Calculated results with some random noise added

[approximate HSE06] cubic BAs in F-43m, As on B's site next to As on B's site: binding energy (positive if they attract) (Fermi level at the conduction band's bottom) = 0.2 eV
[approximate HSE06] cubic Y2O3 in Ia-3, Zr on Y's site next to Zr on Y's site: binding energy (positive if they attract) (between neutral defects) = 0.73 eV
[approximate HSE06] Si, P_Si–Au_Si (remark: at or just beyond a band edge in HSE06): transition level above valence band (-1/-2) = 0.51 eV
[approximate HSE06] tungstenite (WS2) in No. 194, V_S–Cl_S: transition level above valence band (+1/0) = 0.93 eV
[approximate HSE06] baddeleyite-type HfO2, Sn_Hf–Lu_Hf: binding energy (positive if they attract) (Fermi level at the host's own trapped hole's level) = 0.08 eV
[approximate r²SCAN] InP in F-43m, Ru migration by the interstitial mechanism, zinc-blende, charge +1, unpaired electrons: 3 (remark: The search reached its limit of time before it had tried every likely hop, so a lower path is likelier than usual): migration barrier (in all three dimensions) = 0.5 eV
[approximate HSE06] GaAs, Sn_Ga–Sn_Ga: binding energy (positive if they attract) (Sn_Ga(+1) + Sn_Ga(+1) → Sn_Ga–Sn_Ga(+2)) = -0.47 eV
[approximate HSE06] wurtzite GaN in P63mc, Al on Ga's site next to Mg on Ga's site: binding energy (positive if they attract) (Al_Ga(0) + Mg_Ga(0) → Al_Ga–Mg_Ga(0)) = 0.63 eV
[approximate r²SCAN] GaP in F-43m, Hf migration by the interstitial mechanism, zinc-blende, charge +4: migration barrier (in all three dimensions) = 2.03 eV
[approximate HSE06] hexagonal La2O3 in P-3m1, Sr on La's site next to Sr on La's site: binding energy (positive if they attract) (Sr_La(-1) + Sr_La(-1) → Sr_La–Sr_La(-2)) = 0.3 eV
[approximate HSE06] beta-Si3N4, C_Si–Al_Si: transition level below conduction band (0/-1) = 4.17 eV
[approximate HSE06] 4H-SiC, V_Si–Ti_Si (remark: Ti_Si–v_Si can rearrange into a lower defect; v_Si can rearrange into a lower defect): binding energy (positive if they attract) (Ti_Si(0) + v_Si(-2) → Ti_Si–v_Si(-2)) = 0.59 eV
[approximate HSE06] rutile GeO2 in No. 136, V_Ge–Si_Ge (remark: Si_Ge–v_Ge(+2) can rearrange into a lower defect; the host may rearrange around Si_Ge–v_Ge(0); Si_Ge–v_Ge can rearrange into a lower defect): transition level above valence band (+2/0) = -0.28 eV
[approximate HSE06] monoclinic Ga2O3, N_O–Cl_O: binding energy (positive if they attract) (Cl_O(+1) + N_O(0) → Cl_O–N_O(+1)) = 0.27 eV
[approximate HSE06] low quartz (SiO2), V_Si–Sn_Si (remark: Sn_Si–v_Si(-2) can rearrange into a lower defect; Sn_Si–v_Si(-2) may not be converged; Sn_Si–v_Si(-4) may not be converged; Sn_Si–v_Si can rearrange into a lower defect): transition level above valence band (-2/-4) = 5.8 eV
[approximate HSE06] monoclinic ZrHfO4 in No. 7, Si_Hf–La_Hf, an ordered alloy (remark: some electrons of La_Hf–Si_Hf(-3) may be the host's own; some electrons of Si_Hf(-2) may be the host's own): binding energy (positive if they attract) (La_Hf(-1) + Si_Hf(-2) → La_Hf–Si_Hf(-3)) = -0.07 eV